# Estimates from a network trained on simulations for materials that may not exist

With ML-r2SCAN+rVV10 with HSE06 band edges, we obtain for a RbO (011)/SiC (100) (F-43m) heterostructure, fit 2 a hole barrier from RbO into SiC of 0.87 eV.
With ML-r2SCAN+rVV10 with HSE06 band edges, we obtain for a CoF2 (100)/Sb2Se3 (101) heterostructure, fit 2 a hole barrier from CoF2 into Sb2Se3 of -1.50 eV.
With ML-r2SCAN+rVV10 with HSE06 band edges, we obtain for a RuAs2 (101)/BaSnO3 (100) heterostructure, fit 4 a hole barrier from RuAs2 into BaSnO3 of 2.42 eV.
Calculations on a Cu2HgGeS4 (110)/Rb2Se (111) heterostructure with ML-r2SCAN+rVV10 with HSE06 band edges yield a hole barrier from Cu2HgGeS4 into Rb2Se of -0.30 eV.
Calculations on an InF3 (01-12)/BeAl2O4 (101) heterostructure with ML-r2SCAN+rVV10 with HSE06 band edges yield a hole barrier from InF3 into BeAl2O4 of -2.46 eV.
With ML-r2SCAN+rVV10 with HSE06 band edges, we obtain for a Cu2CdSnTe4 (101)/Tl2PtCl6 (111) heterostructure a hole barrier from Cu2CdSnTe4 into Tl2PtCl6 of 2.02 eV.
Calculations on R-3m Th3N4(0001) on Fm-3m CaF2(111), fit 3 with ML-r2SCAN+rVV10 with HSE06 band edges yield a hole barrier from Th3N4 into CaF2 of 5.37 eV.
With ML-r2SCAN+rVV10 with HSE06 band edges, we obtain for R-3m CuCrO2(1-102) on Pnma MoO3(100) a hole barrier from CuCrO2 into MoO3 of 1.93 eV.